Machine-learning estimates, not calculations

We ran estimated r2SCAN on H interstitial in the -1 charge state in rutile GeO2 and found that its migration barrier is 0.79 eV.